Estimates from a network trained on simulations for real and hypothetical materials

## bcc Pb, dilute-limit Y incorporation
ML-DFT-r2SCAN results
ΔH_sol (elemental solute reference): -1.1 eV

## LaH2–AlN(10-10) interface
ML-DFT-r2SCAN results
interface energy: 1.5 J m⁻²

## rhombohedral ordered K0.5Na0.5F(10-14) surface in R-3m, rhombohedral
ML-DFT-r2SCAN results
valence band maximum below the vacuum level: 6.5 eV

## Si36.1Al4O23.4N36.5 glass
ML-DFT-r2SCAN results
remark: a learned potential made the glass
static k value: 7.1

## germanium-antimony-sulfur glass (38 at.% Ge, 20 at.% Sb and 42 at.% S)
ML-r2SCAN+rVV10 results
remark: a learned potential made the glass
mass density (ρ): 4.2 g cm⁻³

## trigonal CLiTeTh in P-3m1, trigonal, neutral Te vacancy (VTe), Te-rich conditions
ML-r2SCAN+D4 results
defect formation energy: 2.8 eV

## potassium jarosite (Fe3H6KO14S2)
ML-r2SCAN+U and HSE06 results
high-frequency dielectric constant: 3.0

## orthorhombic Ag2Ca8Pt3 in Cmmm, orthorhombic
ML-DFT-r2SCAN results
ΔEf: -0.6 eV/atom

## La9Ta3Mo8Ge4Si12 in Pm
ML-DFT-r2SCAN results
estimated energy gap: 0.0 eV

## orthorhombic ScZn2 in Imma, orthorhombic
ML-DFT-r2SCAN results
ΔEf: -0.4 eV/atom

## Si30Mg7.1Ti2.4O38.2N22.4 glass
ML-DFT-HSE06 results
remark: a learned potential made the glass
estimated gap with tail states: 3.3 eV

## two-layer ZnAl2S4
ML-r2SCAN+rVV10 results
remark: this method failed a lab check
energy per unit area required to separate the layers: 0.45 J m⁻²

## ZnIn2Te2S2 in Cm
ML-GW (G0W0@r2SCAN) results
estimated energy gap: 1.8 eV

## trigonal N3ScZr2 in P-3m1, trigonal
ML-DFT-PBEsol results
bulk resistivity at room temperature: 13 uOhm cm

## Sb(0001) contact to single-layer WSSe (S side down)
ML-r2SCAN+rVV10 with HSE06 band edges results
remark: this method failed a lab check
n-type Schottky barrier: 0.3 eV

## monoclinic CeO5U in C2/c, monoclinic, F-for-O substitution (FO)
ML-DFT-HSE06 results
remark: further charges may be stable
(0/1+) defect level above the top of the valence band: 2.2 eV

## tetragonal Ga8SnTi4Zn3 in P4/mmm, tetragonal
ML-DFT-PBEsol results
K0: 115 GPa

## triclinic InSe2 in P1, triclinic, Sb-for-Se substitution (SbSe)
ML-r2SCAN+rVV10 with HSE06 band edges results
remark: further charges may be stable
(0/1+) defect level above the top of the valence band: 0.7 eV

## Ir3Ge7(110) [Im-3m]/TiSi2(010) [Cmcm] junction, lattice match 2
ML-r2SCAN+rVV10 results
remark: this method failed a lab check
work per unit area to separate the interface into two free surfaces: 2.7 J m⁻²

## monoclinic Ca4O11PbPt2Si in P21/m, monoclinic
ML-r2SCANh results
remark: without LO-TO splitting
ω_max(Γ): 873 1/cm

## Ti3Ir/a-HfO2
ML-DFT-r2SCAN results
remark: a learned potential made the glass
W_sep (unrelaxed): 3.8 J m⁻²

## tetragonal AgAuCdGeS4(103) surface in I-4, tetragonal
ML-DFT-r2SCAN results
γ_surf: 0.4 J m⁻²

## Cu8NaAl27As18Se18 in P-4m2
ML-r2SCANh results
estimated energy gap: 1.9 eV

## crystalline BeCr/a-ZrO2
ML-DFT-r2SCAN results
remark: a learned potential made the glass
W_sep (unrelaxed): 3.1 J m⁻²